At the ML-HSE06 level, AsAlS (P-3m1) shows a predicted band gap of 0.6 eV.

According to ML-HSE06, tetragonal NbIrS4 (P4/m, #83) has a predicted band gap of 0.7 eV.

According to ML-HSE06, YCuO3 (C2) has a predicted band gap of 1.9 eV.

According to ML-HSE06, monoclinic Ba3PtZrSe4S2 (P2_1/c, #14) has a predicted band gap of 2.0 eV.

According to ML-GW (G₀W₀@r²SCAN), Na3SbO (P-1) has a predicted band gap of 1.8 eV.

According to ML-HSE06, monoclinic Ba2RhAs (P2_1/m, #11) has a predicted band gap of 0.0 eV.

At the ML-HSE06 level, orthorhombic Fe2ScO2(AlO3) (Pbam, #55) shows a predicted band gap of 2.7 eV.

According to ML-evGW0, tetragonal Mg7Zn2HgO10 (I4, #79) has a predicted band gap of 3.7 eV.

At the ML-HSE06 level, tetragonal Ga3Au9P4S16 (P-4m2, #115) shows a predicted band gap of 1.6 eV.

At the ML-HSE06 level, monoclinic RbY7CuGe7Se22 (C2, #5) shows a predicted band gap of 0.7 eV.

At the ML-HSE06 level, triclinic C13H12CrO5 (P-1, #2) shows a predicted band gap of 3.8 eV.

According to ML-HSE06, tetragonal Mn3GaIr4Au8 (I-42d, #122) has a predicted band gap of 0.0 eV.